Output of a DFT surrogate for possibly hypothetical materials (not first-principles results):

* (0001)-oriented AgNb6Te8 surface [P3m1, No. 156]: ML-r2SCAN surface energy 0.37 J/m²
* (20-1)-oriented Ca2TiO2Se2 surface [C2/m, No. 12]: ML-r2SCAN surface energy 0.45 J/m²
* AlN(10-10) covered by C49-TiSi2: ML-r2SCAN with HSE06 band edges (remark: this method failed a lab check) electron barrier 2.31 eV
* BiVO3 [C2/c, No. 15]: ML-HSE06 estimated band gap 2.04 eV
* ML MoS2 on a TaC(100) electrode: ML-r2SCAN+rVV10 with HSE06 band edges (remark: this method failed a lab check) electron barrier 0.20 eV
* Zn3Fe4Cu2Pt5Rh3 [C2/c], (31-2) surface: ML-r2SCAN adsorption energy of O by r2SCAN -0.11 eV
* Mn3V6Ge3N4 [C2, No. 5]: ML-r2SCAN resistivity at 300 K 102 μΩ cm
* Be3Si21Ir9Ru [P63/mmc, No. 194], neutral Ir monovacancy (VIr), Ir-rich conditions: ML-r2SCAN defect formation energy 3.26 eV
* (110)-oriented Sr3PtTe4 surface [C2/m, No. 12]: ML-r2SCAN+rVV10 surface energy 0.51 J/m²
* C4H6FeO6 [P4/nmm, No. 129]: ML-r2SCAN+U+rVV10 and HSE06 static permittivity 4.26
* Y3VP3IrRh14Au2 [Fm-3m, No. 225]: ML-r2SCAN energy of formation -0.68 eV per atom
* GaN(000-1) covered by Ti3Au: ML-r2SCAN interface energy -0.51 J/m²